About these data: all values are estimated by a machine-learned model of the named method and are neither calculated nor measured. Some random noise has been added.

[estimated r2SCAN] The relaxed separation work for Pd(111)/Si2N2O(110) (sinoite structure) with chromium at a coverage of 1/2 ML between film and substrate (remark: not checked against measurements) is 2.1 J/m2.
For the Sb(0001)/TaN-terminated TaN(11-21) (ε-TaN structure) stack with chlorine at 4.3 atoms per nm² between the layers (remark: not checked against measurements), estimated r2SCAN gives the relaxed separation energy per unit area as 0.02 J/m2.
Here the segregation energy per dopant atom for selenium occupying one Ge site where Ti2Ga3 meets Ge(111) (remark: an idealized interface) is given by estimated r2SCAN as -2.40 eV.
Result for the niobium–zinc complex (NbGe–ZnGe) in diamond-cubic Ge, estimated HSE06 level, binding energy of the complex for neutral pair from neutral constituents (isolated defects minus complex): about 0.8 eV.
The estimated r2SCAN number for the segregation energy per atom (most stable interface position minus a position inside the semiconductor) of the PdSi/SiGe(110) interface with one ruthenium atom in an interstitial position (remark: an idealized interface) is about -1.8 eV.
With the estimated r2SCAN functional, the relaxed separation work for Au(001) bonded to VB(111) (CrB structure) with sulfur at a coverage of 2/3 ML in between (remark: not checked against measurements) works out to about 0.3 J/m2.
The solute segregation energy (energy with the dopant at its preferred interface site less that with it in the semiconductor) for the antimony-on-Si substitution at the boundary between Si(110) and a film of YB12 (relaxed from COD 2310102) (remark: an idealized interface), according to estimated r2SCAN, is -0.34 eV.
According to estimated HSE06, the binding energy (positive if they attract) (between neutral defects) for the Mn–Cl complex (Mn_Al–Cl_i) in wurtzite AlN (P6_3mc, hexagonal) equals about 1.44 eV.
